Estimates, from a fitted model

The ML-estimated work function of Sn3HSI2N, for what it's worth, is 4.69 eV.